Machine-learning estimates, not calculations

[ML-predicted r2SCAN+rVV10] I-42d ZnSnP2 (100)/P2_1/m HfSe3 (001) interface: W_sep = 0.19 J/m^2
[ML-predicted r2SCAN+rVV10] P42/mnm CoF2(110) on P3121 GeO2(10-10): W_sep = 1.31 J/m^2
[ML-predicted r2SCAN+rVV10] Cc Ga2Se3 (010)/R-3m CdCl2 (0001) interface: W_sep = 0.16 J/m^2
[ML-predicted r2SCAN+rVV10] P-43m Cu3TaSe4 (110)/R-3c InF3 (01-12) interface: W_sep = 0.57 J/m^2
[ML-predicted r2SCAN+rVV10] Immm RbO (001)/F-43m TiNiSn (110) interface: W_sep = 0.52 J/m^2
[ML-predicted r2SCAN+rVV10] Fd-3m LaNi2 (111)/P6_3/mmc Ti3AlC2 (0001) interface: W_sep = 2.94 J/m^2
[ML-predicted r2SCAN+rVV10] F-43m BeSe (110)/R-3 CaPdF6 (01-12) interface: W_sep = 0.83 J/m^2
[ML-predicted r2SCAN+rVV10] Pm-3n V3Sn (100)/R-3m CuRhO2 (01-12) interface (remark: this method failed a lab check: work of separation): W_sep = 3.14 J/m^2
[ML-predicted r2SCAN+rVV10] Fm-3m LiF (100)/Fm-3m NaBr (100) interface: W_sep = 0.22 J/m^2
[ML-predicted r2SCAN+rVV10] P4/mmm MnPd (110)/P6_3/mmc Ru (0001) interface: W_sep = 4.01 J/m^2
[ML-predicted r2SCAN+rVV10] Au (001) deposited on MoB (110) (remark: this method has passed no lab check, and failed one on pairs that react): W_sep = 2.65 J/m^2
[ML-predicted r2SCAN+rVV10] Im-3m W(100) on R-3m BaTiF6(10-10) (remark: this method failed a lab check: work of separation): W_sep = 1.07 J/m^2
[ML-predicted r2SCAN+rVV10] I41/amd Sn(101) on I4/mmm TiAl3(001): W_sep = 2.36 J/m^2
[ML-predicted r2SCAN+rVV10] P-6m2 WC(10-11) on P6/mmm YGa2(11-20): W_sep = 3.07 J/m^2
[ML-predicted r2SCAN+rVV10] Fm-3m LaMg3 (110)/Pnma Ca2GeO4 (010) interface (remark: this method failed a lab check: work of separation): W_sep = 1.05 J/m^2
[ML-predicted r2SCAN+rVV10] P4/mmm BaNb4O6 (001)/P-42_1m BaTe3 (001) interface (remark: this method failed a lab check: work of separation): W_sep = 0.72 J/m^2
[ML-predicted r2SCAN+rVV10] Fm-3m Ag(100) on I4/mcm V5Si3(100): W_sep = 2.66 J/m^2
[ML-predicted r2SCAN+rVV10] P-6m2 ZrTe(11-20) on C2/c PrNbO4(22-1) (remark: this method failed a lab check: work of separation): W_sep = 1.23 J/m^2
[ML-predicted r2SCAN+rVV10] R-3m GeSb2Te4 (0001)/P-3m1 CaI2 (0001) interface: W_sep = 0.21 J/m^2
[ML-predicted r2SCAN+rVV10] Fm-3m Pb (110)/P-31m CaSb2O6 (11-20) interface (remark: this method failed a lab check: work of separation): W_sep = 1.16 J/m^2
[ML-predicted r2SCAN+rVV10] I4/mcm W5Si3(110) on Pm-3n Mo3Ga(110): W_sep = 5.3 J/m^2
[ML-predicted r2SCAN+rVV10] Fm-3m ThN (100)/Fm-3m YSe (100) interface: W_sep = 1.01 J/m^2
[ML-predicted r2SCAN+rVV10] R-3m Bi4Se3 (0001)/P6_3/mmc Hf (0001) interface: W_sep = 2.87 J/m^2
[ML-predicted r2SCAN+rVV10] Fd-3m NdPt2 (100)/P6_3/mcm Zr5Ge3 (10-10) interface: W_sep = 3.53 J/m^2
[ML-predicted r2SCAN+rVV10] I4/mcm Ta2Ni(101) on Pm-3n Mo3Ge(100): W_sep = 5.38 J/m^2
[ML-predicted r2SCAN+rVV10] C2/m Ni3Sn4 (100)/Pmn2_1 WTe2 (001) interface: W_sep = 0.98 J/m^2
[ML-predicted r2SCAN+rVV10] Im-3m Ta (110)/Fm-3m ZrO2 (110) interface (remark: this method failed a lab check: work of separation): W_sep = 2.2 J/m^2
[ML-predicted r2SCAN+rVV10] I4/mmm VNi3 (001)/Fd-3m ZnAl2O4 (100) interface (remark: this method failed a lab check: work of separation): W_sep = 3.01 J/m^2
[ML-predicted r2SCAN+rVV10] Fm-3m Al (111)/P6_3/mcm Y5Si3 (0001) interface: W_sep = 2.02 J/m^2
[ML-predicted r2SCAN+rVV10] P-3m1 SnS2 (0001)/Fm-3m PbTe (110) interface: W_sep = 0.36 J/m^2
[ML-predicted r2SCAN+rVV10] C2/m MgV2O6 (001)/F-43m GaAs (110) interface: W_sep = 0.54 J/m^2
[ML-predicted r2SCAN+rVV10] P6_3/mcm Ta5N6 (0001)/P2_12_12_1 GeF2 (101) interface (remark: this method failed a lab check: work of separation): W_sep = 2.44 J/m^2